a-Ag31In18Te51 by ML-r2SCAN+rVV10 (remark: a learned potential made the glass) → per-atom formation energy -0.18 eV per atom
BiAgGe2Se4 (F-43m), Bi-on-Ag antisite defect, growth conditions giving the lowest defect formation energy by ML-r2SCAN+rVV10 with HSE06 band edges (remark: further charges may be stable) → E_form (EF at midgap) 0.88 eV
Pt3Sb (I4/mmm) by ML-HSE06 → predicted energy band gap 0.00 eV
MoPt (Pmma) by ML-PBEsol + SOC → electron-phonon resistivity at 300 K 19.3 μΩ cm
barium molybdate (P21/m), Ba-on-O antisite defect, growth conditions giving the lowest defect formation energy by ML-r2SCAN with HSE06 band edges (remark: further charges may be stable) → E_form (EF at midgap) 2.26 eV
Sr2LuInSe5 (Cmc21) by ML-r2SCAN and r2SCAN+rVV10 → εs 14.4
Pb2Hf2N (P-3m1) by ML-r2SCAN → predicted energy band gap 0.00 eV
Ba2HOBr (C2/m) by ML-HSE06 → predicted energy band gap 4.37 eV
rubidium fluoride (Fm-3m), F vacancy by ML-HSE06 (remark: further charges may be stable) → (0/1-) thermodynamic transition level above the valence band edge 7.64 eV
(100) Ga2Hf3As surface (Pbcm) by ML-RPBE → RPBE-calculated carbon adsorption energy ΔE_C* 1.69 eV
Ir2Sr (Fd-3m) by ML-r2SCAN → electron-phonon resistivity at 300 K 118 μΩ cm
red lead (P42/mbc), interstitial Ag atom by an ML model of the study of a defect (r2SCAN, against HSE06's band edges, with one trapped carrier's self-interaction removed) (remark: further charges may be stable) → E_form (mid-gap Fermi level, growth conditions favoring the defect) 1.00 eV
Zn3Sn (Pm-3m) by ML-r2SCAN → bulk modulus B0 65 GPa
a-Sb12S8Te71Se9 by an ML model of a learned potential → mass density (ρ) 5.61 g/cm³
Ca5BaTe6 (C2/m), Li-on-Ca substitution by ML-r2SCAN+rVV10 with HSE06 band edges (remark: further charges may be stable) → (0/1-) thermodynamic transition level above the valence band edge 0.12 eV
(10-14) W16Sc15LuN48 surface (R3) by ML-r2SCAN → surface energy 1.72 J/m^2
Hf3HgSbAs (P21/m) by ML-r2SCAN+rVV10 → bulk modulus B0 108 GPa
Rh2Ge3S3 (R-3) by ML-r2SCAN+rVV10 → shear modulus μ 78 GPa
Ti3Zr3CdBi2 (P-62m) by ML-r2SCAN → plasma frequency ωp 1.65 eV
I4/mmm OsAl2(110) on Pa-3 ZnSe2(110) by ML-r2SCAN+rVV10 (remark: this method failed a lab check) → ideal work of separation 1.94 J/m^2
MgTaB (Cmcm) by ML-r2SCAN → bulk modulus B0 133 GPa
a-Zr23S77 by ML-r2SCAN+rVV10 (remark: a learned potential made the glass) → per-atom formation energy -0.92 eV per atom
KNa4Br5 (C2/m) by ML-HSE06 → predicted energy band gap 5.46 eV
Zn2Pt2LaCa (P-3m1) by ML-r2SCAN → heat of formation -0.90 eV per atom